| crystal | method | remark | W_sep [J/m2] |
|---|---|---|---|
| Im-3m Ta(100) on Fm-3m Al(110), fit 4 | ML-r2SCAN+rVV10 | this method failed a lab check | 3.75 |
| HfSe3(001)/InN(10-10) stack | ML-r2SCAN+rVV10 | this method failed a lab check | 0.52 |
| Ti2GaN(0001)/BaAgP(10-12) stack | ML-r2SCAN+rVV10 | this method failed a lab check | 2.57 |
| Pm-3m YPd3(111) on Fm-3m Xe(111) | ML-r2SCAN+rVV10 | this method failed a lab check | 0.32 |
| NiGe(001)/YB12(100) stack | ML-r2SCAN+rVV10 | this method failed a lab check | 2.79 |
| P21/c Mg3P2O8(011) on R-3m AgScO2(01-12), fit 2 | ML-r2SCAN+rVV10 | this method failed a lab check | 0.80 |
| AuSn4(010)/Ho2O3(110) stack | ML-r2SCAN+rVV10 | this method failed a lab check | 0.85 |
| Pm-3m ZrRh3(110) on P63/mmc Ti2GaC(0001) | ML-r2SCAN+rVV10 | this method failed a lab check | 5.34 |
| Ba3In2O6(001)/ZnAl2Te4(100) stack | ML-r2SCAN+rVV10 | this method failed a lab check | 0.23 |
| TiSi2(010) (Cmcm)/Ba2ZnO3(001) stack | ML-r2SCAN+rVV10 | this method failed a lab check | 1.47 |
| YB2(11-20)/SrCaSn(100) stack | ML-r2SCAN+rVV10 | this method failed a lab check | 1.37 |
| P6/mmm LaCu2(10-11) on Pnma Ca2Sn(100) | ML-r2SCAN+rVV10 | this method failed a lab check | 1.31 |
| NaLuS2(0001)/SrTe(100) stack | ML-r2SCAN+rVV10 | this method failed a lab check | 0.40 |
| Fd-3m C(111) on P212121 BaGeO3(001) | ML-r2SCAN+rVV10 | this method failed a lab check | 1.48 |
| cubic ZnS(110)/La2SiO5(10-1) stack | ML-r2SCAN+rVV10 | this method failed a lab check | 0.82 |
| I-42m Cu2CdSnTe4(001) on Ia-3 Gd2O3(110) | ML-r2SCAN+rVV10 | this method failed a lab check | 0.69 |
| TiAl(101)/Cu2GeS3(010) stack | ML-r2SCAN+rVV10 | this method failed a lab check | 2.38 |
| I4/mmm In(001) on Pnma Sb2S3(101) | ML-r2SCAN+rVV10 | this method failed a lab check | 0.45 |
| Cu2HgSiTe4(001)/Ca3BiN(110) stack, coincidence cell 2 | ML-r2SCAN+rVV10 | this method failed a lab check | 0.98 |
| cubic ZrO2(111)/CaSc2O4(100) stack | ML-r2SCAN+rVV10 | this method failed a lab check | 1.09 |
| NaCl(110)/Si(110) stack, coincidence cell 3 | ML-r2SCAN+rVV10 | this method failed a lab check | 0.56 |
| TiNiSn(110)/BaSrTi2O6(110) [perovskite (100)] stack | ML-r2SCAN+rVV10 | this method failed a lab check | 1.91 |
| SnO2(101)/Ba2PbO4(001) stack | ML-r2SCAN+rVV10 | this method failed a lab check | 1.35 |
| Te2O5(100)/ScS(100) stack | ML-r2SCAN+rVV10 | this method failed a lab check | 3.39 |
| ZrRh3(100)/MgGeO3(110) stack | ML-r2SCAN+rVV10 | this method failed a lab check | 1.57 |
| PdSe(110)/PbZrO3(001) stack | ML-r2SCAN+rVV10 | this method failed a lab check | 0.67 |
| ZnSe(110)/CuInS2(101) stack, coincidence cell 2 | ML-r2SCAN+rVV10 | this method failed a lab check | 0.61 |
| Ta3Al2C(110)/Zn(0001) stack | ML-r2SCAN+rVV10 | this method failed a lab check | 2.57 |
| CsS(011)/SiGe(110) stack | ML-r2SCAN+rVV10 | this method failed a lab check | 0.46 |
| NbB2(10-11)/GaAs(100) stack, coincidence cell 2 | ML-r2SCAN+rVV10 | this method failed a lab check | 1.74 |
| Fm-3m YH2(111) on P-3m1 CaMg2N2(10-11) | ML-r2SCAN+rVV10 | this method failed a lab check | 0.69 |
| hexagonal NbN(10-10)/LiRhO2(0001) stack | ML-r2SCAN+rVV10 | this method failed a lab check | 1.05 |